Estimated by a model fitted to DFT

crystal, functional, remark, result
β′-NbRu(101)/CdSb-type zinc monoarsenide (010) junction, ML-predicted r2SCAN+rVV10, this method failed a lab check: work of separation, interface separation energy 2.66 J m⁻²
chromium(110) on FeB-type zirconium monosilicide (210), ML-predicted r2SCAN+rVV10, "this method has passed no lab check, and failed one on pairs that react", work of interfacial separation per unit area 3.41 J m⁻²
orthorhombic titanium monosilicide (210)/tetragonal dicobalt boride (101) junction, ML-predicted r2SCAN+rVV10, -, interface separation energy 3.76 J m⁻²
Pm-3n Nb3Te(111) on P-3m1 BaMg2P2(0001), ML-predicted r2SCAN+rVV10, this method failed a lab check: work of separation, interface separation energy 2.45 J m⁻²
rhombohedral B13C2(01-12)/tetragonal RbAgO(101) junction, ML-predicted r2SCAN+rVV10, this method failed a lab check: work of separation, interface separation energy 1.39 J m⁻²
cubic cadmium sulfide (110)/tetragonal AgLaOS(102) junction, ML-predicted r2SCAN+rVV10, -, interface separation energy 0.73 J m⁻²
tetragonal iron platinum (001)/tetragonal dinickel boride (110) junction, ML-predicted r2SCAN+rVV10, -, interface separation energy 4.48 J m⁻²
antimony(0001) on Ti-terminated 312 MAX-type titanium aluminum carbide 312 (0001), ML-predicted r2SCAN+rVV10, "this method has passed no lab check, and failed one on pairs that react", work of interfacial separation per unit area 2.22 J m⁻²
bcc niobium(110)/triclinic In4Sn3O12(001) junction, ML-predicted r2SCAN+rVV10, this method failed a lab check: work of separation, interface separation energy 3.57 J m⁻²
I4/mmm NbGa3(001) on I41/a SrZnF4(101), ML-predicted r2SCAN+rVV10, this method failed a lab check: work of separation, interface separation energy 1.11 J m⁻²
orthorhombic TaNi3(100)/cubic trimolybdenum silicide (110) junction, ML-predicted r2SCAN+rVV10, -, interface separation energy 4.86 J m⁻²
tetragonal Ta3B2(100)/hexagonal Pt2Ge(10-10) junction, ML-predicted r2SCAN+rVV10, -, interface separation energy 4.42 J m⁻²